Surrogate-model predictions

Formula & Symmetry & Case & Method & Result \\
\hline
monoclinic ZrO2 & P21/c & interstitial Co next to interstitial F & ML-HSE & binding energy (positive if they attract) (Co_i(-1) + F_i(-1) → Co_i–F_i(-2)) 0.21 eV \\
θ-Al2O3 & - & N_i–Be_Al complex & ML-predicted HSE & binding energy (positive if they attract) (Be_Al(-1) + N_i(-1) → Be_Al–N_i(-2)) -0.44 eV \\
beta-Ga2O3 & C2/m & Ni_i–N_O complex & surrogate HSE & binding energy (positive if they attract) (N_O(0) + Ni_i(+1) → N_O–Ni_i(+1)) 1.36 eV \\
wurtzite GaN & P63mc & Cl on N's site next to Sc on Ga's site & surrogate HSE & binding energy (positive if they attract) (Cl_N(+2) + Sc_Ga(0) → Cl_N–Sc_Ga(+2)) 0.18 eV \\